Machine-learning estimates for known or invented materials (not simulated directly):

Calculations on BiF8V2 (Imm2) with ML-HSE06 hybrid DFT yield a refractive index of 1.9.
Calculations on C12H13BrN2O4 (P2_1) with ML-r2SCAN meta-GGA yield a r2SCAN gap without the coupling of 3.3 eV.
Calculations on a film of Ag2ZnSiS4 (010) on AlInAs2 (100) [zincblende (110)] with ML-r²SCAN+rVV10 yield an interface dipole of 0.2 eV.
With ML-r2SCAN meta-GGA, we obtain for NiSn2Ti8 (C2/m) a reflectance (650 nm) of 54 %.
With ML-r2SCAN meta-GGA, we obtain for Fe6Mo3W3O26 (C2/c) an electron Frohlich coupling of 3.3.
Calculations on S3SiTl (P-31m) with ML-r²SCAN+rVV10 yield a zero point energy of 43 meV/atom.
With ML-r2SCAN meta-GGA, we obtain for V3GeC (P6/mmm) an interband ε2 (2 eV) of 21.
With ML-r²SCAN+rVV10, we obtain for In2Se2Te (C2/m) (absolute temperature 300 K) a median free path (heat carriers) of 12 nm.
Calculations on In2LaSn2 (Cmcm) with ML-r2SCAN meta-GGA yield a predicted band gap with spin-orbit coupling of 0.0 eV.
With ML-DFT (PBEsol), we obtain for Al11Ti4 (P-1) a states at Fermi level of 0.47 per eV per atom.
Calculations on N6Sc3TiZr2 (C2/m) with ML-r2SCAN meta-GGA yield a sunlight absorbed by an opaque piece of 36 %.
Calculations on Au5MoSc4 (P4/mmm) with ML-r2SCAN meta-GGA yield a resistivity times mean free path of 11 ×10⁻¹⁶ Ω m².